ML-r2SCAN+rVV10 predicts that Tb6FeW2 in P-62m has a shear modulus of 28.4 GPa.
ML-HSE gives Tb2O2Te in I4/mmm an electronic permittivity of 6.14.
ML-r2SCAN+U and HSE06 predicts that LiMoP2O7 in P21 has a static dielectric constant of 5.78.
ML-r²SCAN predicts that BaZnSiS4 (106) in Ama2 has an ionization potential of 5.85 eV.
ML-r²SCAN predicts that Ba2P2TeO9 in P1 has a bulk modulus of 50.7 GPa.
ML-r²SCAN predicts that PrAgS2 in P21/c has a static dielectric constant of 18.3.
an ML model of a dielectric-dependent hybrid+SOC predicts that a LaAlO3/PbGe0.25Ti0.75O3 heterostructure, (001) orientation, at the in-plane lattice constant of BaGeO3 (remark: this method failed a lab check) has a hole barrier from the first layer into the second of -1.04 eV.
ML-r²SCAN gives Gd3PaO4S3 in Pna21 a mean electron effective mass of 14.8 electron masses.
ML-HSE06+SOC gives an Al0.0625In0.9375As/Ga0.5625Al0.4375Sb heterostructure, (001) orientation, at the in-plane lattice constant of In0.175Ga0.825As (remark: this method failed a lab check) an electron barrier from the first layer into the second of 0.73 eV.
ML-r2SCAN+rVV10 gives Pb3MnTe4 in Pm-3m a hole mass of 0.174 m_e.
ML-r²SCAN predicts that KSr3ZrO6 in P-1 has a predicted band gap of 0.30 eV.
ML-HSE gives Y4S4Te3 in Amm2 a predicted band gap of 1.15 eV.
ML-r2SCAN+rVV10 gives Ba(OH)Br·4H2O in P-1 a predicted band gap of 4.97 eV.
ML-r²SCAN gives Y3Zr5N8 in R-3m a resistivity at 300 K of 17.0 μΩ cm.
ML-r2SCAN+U predicts that BiMoGeO6 in P42nm (at 300 K) has an isotopically pure lattice thermal conductivity of 5.2 W/(m K).
ML-HSE06+SOC predicts that a Ga0.3125In0.6875P/Ga0.875In0.125P heterostructure, (001) orientation, at the in-plane lattice constant of AlAs0.8125P0.1875 (remark: this method failed a lab check) has a hole barrier from the first layer into the second of -0.02 eV.
ML-r2SCAN+rVV10 with HSE06 band edges predicts that a film of Cmc21 Rb2S3(010) on Cmc21 Bi2SiO5(100) has a valence offset (film less substrate) of 1.65 eV.
ML-r2SCAN on a learned potential's paths gives interstitial Y diffusion in Y4HfIr5 in P4/mmm (path: the easiest) a migration barrier of 0.92 eV.
ML-r²SCAN predicts that Ba2LaInO6 (001) in C2/m has a surface energy of 0.80 J/m².
ML-HSE gives amorphous calcium-selenium (23 at.% Ca and 77 at.% Se) (remark: a learned potential made the glass) a predicted gap without tail states of 2.27 eV.
ML-r2SCAN+rVV10 predicts that I-42m V3S(100) on P4mm BaTiO3(100) (remark: this method failed a lab check) has a work of separation of 2.52 J/m².
ML-r²SCAN gives Hf3Se4 in P63/m a resistivity at 300 K of 80 μΩ cm.
ML-r²SCAN predicts that Cs2Ba(SeO3)2 in R-3m has a shear modulus of 13.8 GPa.
an ML model of a learned potential gives a-Al19.4Si12.4Ti4.8O63.4 a density of 2.70 g/cm³.
ML-r²SCAN gives La4Pt3Te in P63/mmc a plasma frequency of 2.04 eV.
ML-HSE06+SOC gives a Si0.65625Ge0.21875Sn0.125/Ge0.3125Si0.6875 heterostructure, (001) orientation, at the in-plane lattice constant of Ge (remark: this method failed a lab check) a hole barrier from the first layer into the second of 0.05 eV.
ML-r2SCAN+rVV10 predicts that double-layer ZnSeO3(H2O) (remark: this method failed a lab check) has a work of separation of 0.267 J/m².
ML-r²SCAN gives Ca15SnGe16O48 in Cm a shear modulus of 101 GPa.
ML-r²SCAN predicts that Bi2Mg6O9 in P-3 has a static dielectric constant of 11.0.
ML-r²SCAN gives the Ni3Si–3C-SiC(100) interface an interface energy of 1.68 J/m².
ML-HSE06+SOC gives an In0.125Al0.75Ga0.125N/Ga0.25Al0.75N heterostructure, (0001) orientation, at the in-plane lattice constant of GaN (remark: this method failed a lab check) a hole barrier from the first layer into the second of 0.04 eV.
ML-HSE predicts that the Sr_Ag defect in Cs2Ag4S3 in C2/m (remark: further charges may be stable) has a transition level above valence band (+1/0) of 0.99 eV.